Predictions of a model fitted to DFT for possibly hypothetical materials (not simulated directly).

| Crystal | Space group | Method | Theoretical maximum power conversion efficiency of a 0.5 μm thick solar cell from direct absorption [%] |
|---|---|---|---|
| Sn<sub>3</sub>Bi<sub>8</sub>Te<sub>12</sub>S<sub>5</sub> | Cmcm, orthorhombic | ML-r²SCAN shifted to the HSE06 gap with spin–orbit coupling | 5.2 |
| MgMn<sub>3</sub>CrO<sub>8</sub> | C2/m, monoclinic | ML-r²SCAN+U shifted to the HSE06 gap | 6.0 |
| Sr<sub>2</sub>As<sub>2</sub>S<sub>6</sub> | P2<sub>1</sub>/c, monoclinic | ML-r²SCAN shifted to the HSE06 gap | 1.6 |
| C<sub>5</sub>H<sub>6</sub>N<sub>4</sub>O<sub>4</sub> | P2<sub>1</sub>/c, monoclinic | ML-r²SCAN+rVV10 shifted to the HSE06 gap | 1.4 |
| Ba<sub>2</sub>VPd<sub>3</sub>F<sub>16</sub> | Imm2, orthorhombic | ML-r²SCAN shifted to the HSE06 gap | 18.6 |
| S<sub>28</sub>H<sub>30</sub>N<sub>4</sub>O<sub>4</sub> | P1, triclinic | ML-r²SCAN+rVV10 shifted to the HSE06 gap | 3.6 |
| Sr5Ti2N6 | C2/c | ML-r²SCAN+rVV10 shifted to the HSE06 gap | 4.6 |
| In2RuMoSe6 | P21/c | ML-r²SCAN+rVV10 shifted to the HSE06 gap | 23.2 |
| N12H7Br3O | P-1 | ML-r²SCAN+rVV10 shifted to the HSE06 gap | 0.1 |
| MgCd4S5 | R3m | ML-r²SCAN+rVV10 shifted to the HSE06 gap | 14.5 |
| C<sub>22</sub>H<sub>34</sub>Co<sub>2</sub>Ge<sub>2</sub> | P-1, triclinic | ML-r²SCAN+rVV10 shifted to the HSE06 gap | 0.6 |
| KRbNaAs | P-3m1, trigonal | ML-r²SCAN+rVV10 shifted to the HSE06 gap | 21.4 |
| C<sub>14</sub>H<sub>12</sub>CdTaO<sub>4</sub> | C2, monoclinic | ML-r²SCAN+rVV10 shifted to the HSE06 gap | 1.9 |
| Sb<sub>2</sub>O<sub>2</sub>S | Pnnm, orthorhombic | ML-r²SCAN shifted to the HSE06 gap | 7.9 |
| Ba<sub>4</sub>Mg<sub>3</sub>O<sub>9</sub> | P321, trigonal | ML-r²SCAN+U shifted to the HSE06 gap | 0.0 |
| ZnMn<sub>4</sub>F<sub>12</sub> | C2/m, monoclinic | ML-r²SCAN+U shifted to the HSE06 gap | 14.4 |
| C<sub>6</sub>H<sub>13</sub>Cl<sub>2</sub>NO<sub>2</sub>PdS | P-1, triclinic | ML-r²SCAN+rVV10 shifted to the HSE06 gap | 0.1 |
| Si10H10S8 | P-1 | ML-r²SCAN+rVV10 shifted to the HSE06 gap | 0.7 |
| LaS2Cl2 | C2/m | ML-r²SCAN+rVV10 shifted to the HSE06 gap | 7.2 |
| Li(H<sub>2</sub>Se)(SeH) | C2/m, monoclinic | ML-r²SCAN+rVV10 shifted to the HSE06 gap | 0.0 |
| Sr5Ca4MgTe10 | P2/m | ML-r²SCAN shifted to the HSE06 gap | 2.9 |
| Cs6TeS2 | P31m | ML-r²SCAN+rVV10 shifted to the HSE06 gap | 4.3 |
| Sr<sub>3</sub>Mn<sub>2</sub>O<sub>6</sub> | R-3c, rhombohedral | ML-r²SCAN+U shifted to the HSE06 gap | 2.5 |
| Cs8Zn8AsP7O32 | P-1 | ML-r²SCAN shifted to the HSE06 gap | 0.0 |
| ZnGaAlTe2Se2 | C2 | ML-r²SCAN+rVV10 shifted to the HSE06 gap | 12.1 |
| SbCl<sub>3</sub>F<sub>2</sub> | I-4, tetragonal | ML-r²SCAN+rVV10 shifted to the HSE06 gap | 0.7 |
| NH4K(SCN)2 | C2/c | ML-r²SCAN+rVV10 shifted to the HSE06 gap | 0.0 |
| CsTlCrO<sub>4</sub> | Cmcm, orthorhombic | ML-r²SCAN shifted to the HSE06 gap | 1.6 |
| antiperovskite Na<sub>3</sub>OI | - | ML-r²SCAN shifted to the HSE06 gap | 1.0 |
| ZnBeTe<sub>2</sub> | Pmc2<sub>1</sub>, orthorhombic | ML-r²SCAN shifted to the HSE06 gap | 3.5 |
| C13H12ClNBr2 | P-1 | ML-r²SCAN+rVV10 shifted to the HSE06 gap | 0.3 |
| NaLi<sub>2</sub>In<sub>2</sub>RhF<sub>12</sub> | P2<sub>1</sub>/c, monoclinic | ML-r²SCAN shifted to the HSE06 gap | 0.0 |